Output of a DFT surrogate (not simulated directly)

ML-r2SCAN+rVV10 gives trigonal MgCl2(0001)/rhombohedral SrZrN2(10-14) (remark: this method failed a lab check) a work of separation of 0.3 J m-2.

ML-HSE06 hybrid DFT predicts that Au1 S3 Sb1 (Pnma) has a predicted band-gap energy of 1.0 eV.

ML-r2SCAN+rVV10 with HSE06 band edges gives ML ZrSe3 contacted by Cr(100) (remark: this method failed a lab check) an Ec − EF at the interface of 0.1 eV.

ML-r2SCAN+rVV10 predicts that As3Te22S75 glass (at.%) (remark: a learned potential made the glass) has a formation energy per atom (E_form) of 0.1 eV/atom.

ML-r2SCAN meta-GGA predicts that the (120) surface of Ca3 O8 P2 (P21/c) has an ionization potential (IP) of 6.1 eV.

ML-r2SCAN meta-GGA gives La2O3–Al2O3 glass (58 mol% La2O3, 42 mol% Al2O3) (remark: a learned potential made the glass) a total dielectric constant (electronic + ionic) of 19.

ML-r2SCAN+rVV10 predicts that ZrO2–Nb2O5–Ta2O5 glass (69.3 mol% ZrO2, 17 mol% Nb2O5, 13.7 mol% Ta2O5) (remark: a learned potential made the glass) has a density of 5.8 g cm⁻³.

ML-r2SCAN+rVV10 predicts that Cl3 O1 V1 (P-421m) (300 K) has an isotopically pure lattice thermal conductivity of 1.0 W m⁻¹ K⁻¹.

ML-r2SCAN meta-GGA predicts that crystalline W3Zr/amorphous ZrO2 (remark: a learned potential made the glass) has an unrelaxed work of separation of 3.8 J m-2.

an ML model of a learned potential predicts that Ga5Ge36As51Sb8 glass (at.%) has a density of 5.0 g cm⁻³.

ML-DD-RSH-CAM predicts that the point defect Al_Zn in Cu2 S4 Si1 Zn1 (I-42m) (remark: further charges may be stable) has a (0/1-) defect level above the top of the valence band of 3.1 eV.

ML-r2SCAN+rVV10 gives Au3 Br8 Tl3 (C2/c) a predicted band-gap energy of 1.0 eV.

ML-RPBE gives the (10-1) surface of Sc5ThN4 (C2/m) a DFT (RPBE) adsorption energy for H* of -0.7 eV.

ML-r2SCAN meta-GGA predicts that Cs1 Se2 Tl3 (Pa-3) has a r2SCAN electronic dielectric constant of 8.

ML-r2SCAN meta-GGA gives Ca3 In2 S6 (Pmc21) an electron effective mass of 0.4 m₀.

ML-r2SCANh predicts that Al4 As2 Bi2 Li3 S8 (Fmm2) has a heat of formation of -1.0 eV/atom.